Surrogate-model predictions

- cubic diamond (C), pair made of Ni at a substitutional site and a C self-interstitial (Ni$_{\mathrm{C}}$–C$_{\mathrm{i}}$): surrogate hybrid DFT (HSE06) (remark: shallow levels aren't counted) (-/2-) defect level above the top of the valence band 4.1 eV
- w-AlN, pair made of a Sn-for-Al substitution and a H interstitial (Sn$_{\mathrm{Al}}$–H$_{\mathrm{i}}$): ML-hybrid DFT (HSE06) (remark: shallow levels aren't counted) (2+/0) defect level above the top of the valence band 2.44 eV
- zinc-blende GaAs (F-43m), Se on As's site next to interstitial Mn: ML-predicted hybrid DFT (HSE06) (remark: shallow levels aren't counted) (+/0) defect level above the top of the valence band 1.25 eV
- α-Al$_{2}$O$_{3}$, pair made of a Sn-for-Al substitution and a Ta-for-Al substitution (Sn$_{\mathrm{Al}}$–Ta$_{\mathrm{Al}}$): estimated hybrid DFT (HSE06) (remark: shallow levels aren't counted) (3+/2+) defect level above the top of the valence band 4.16 eV
- α-CaF$_{2}$, pair made of an As-for-Ca substitution and a B-for-Ca substitution (As$_{\mathrm{Ca}}$–B$_{\mathrm{Ca}}$): surrogate hybrid DFT (HSE06) (remark: shallow levels aren't counted) (-/2-) defect level above the top of the valence band 7.2 eV
- β-Ga$_{2}$O$_{3}$, pair made of a Nb-for-Ga substitution and a Zr-for-Ga substitution (Nb$_{\mathrm{Ga}}$–Zr$_{\mathrm{Ga}}$): ML-hybrid DFT (HSE06) (remark: shallow levels aren't counted) (3+/2+) defect level above the top of the valence band 2.46 eV
- wurtzite ZnO (No. 186), pair made of an Ag-for-Zn substitution and a Be-for-Zn substitution (Ag$_{\mathrm{Zn}}$–Be$_{\mathrm{Zn}}$): ML-estimated hybrid DFT (HSE06) (remark: shallow levels aren't counted) (+/0) defect level above the top of the valence band 0.28 eV
- α-BeO, pair made of a B-for-Be substitution and a Sb-for-Be substitution (B$_{\mathrm{Be}}$–Sb$_{\mathrm{Be}}$): surrogate hybrid DFT (HSE06) (remark: shallow levels aren't counted) (4-/5-) defect level above the top of the valence band 9.42 eV
- 4H-SiC, pair made of a Be-for-C substitution and a Sc-for-Si substitution (Be$_{\mathrm{C}}$–Sc$_{\mathrm{Si}}$): ML-hybrid DFT (HSE06) (remark: shallow levels aren't counted) (2-/3-) defect level above the top of the valence band 2.9 eV
- cubic Y$_{2}$O$_{3}$, pair made of a W-for-Y substitution and an O vacancy defect (W$_{\mathrm{Y}}$–Vac$_{\mathrm{O}}$): ML-estimated hybrid DFT (HSE06) (remark: shallow levels aren't counted) (2+/+) defect level above the top of the valence band 3.61 eV
- 2H-WSe$_{2}$, pair made of a Cl-for-Se substitution and an In-for-W substitution (Cl$_{\mathrm{Se}}$–In$_{\mathrm{W}}$): ML-estimated hybrid DFT (HSE06) (remark: shallow levels aren't counted) (0/-) defect level above the top of the valence band 0.16 eV
- 2H-WS2 (P63/mmc), Al on W's site next to Nb on W's site: ML-predicted hybrid DFT (HSE06) (remark: shallow levels aren't counted) (2-/3-) defect level above the top of the valence band 1.01 eV